Properties predicted by machine learning for known or invented materials (not calculations):

[ML-r²SCAN on a learned potential's paths] Nb4GaC3 (space group P63/mmc), Ga migration by the interstitial mechanism, path: the easiest: migration energy = 0.2 eV
[ML-HSE06 on a learned potential's paths] NaLiMgAlBTe₅ (space group C222₁), Al vacancy hopping, ion charge: 1, path: the easiest: migration energy = 0.9 eV
[ML-HSE06 on a learned potential's paths] Rb₃VSe₃S (space group Pnma), migration of the S interstitial, path: the easiest: migration energy = 0.5 eV
[ML-r²SCAN on a learned potential's paths] Co₂N (dicobalt nitride) (space group I4/mcm), Co vacancy hopping, path: the easiest: migration energy = 1.1 eV
[ML-r²SCAN on a learned potential's paths] Y₂N₃ (space group Pnma), migration of the N interstitial, path: the easiest: migration energy = 0.9 eV
[ML-r²SCAN on a learned potential's paths] YGe₂ (space group P6/mmm), Ge vacancy hopping, path: the easiest: migration energy = 0.1 eV
[ML-r²SCAN on a learned potential's paths] Nd₂Zr₃N₃ (space group P4/n), N vacancy hopping, path: the easiest: migration energy = 2.7 eV
[ML-r²SCAN+rVV10 on a learned potential's paths] NaSc₇PCl₁₄ (space group P4mm), migration of the Na interstitial, path: the easiest: migration energy = 0.5 eV